# Learned estimates of DFT results for known or invented materials

Calculations on In0.0625Ga0.9375As/In0.25Al0.75P on GaP(001) with ML-HSE06 with spin–orbit coupling (remark: this method failed a lab check) yield a hole barrier from the first layer into the second of 1.06 eV.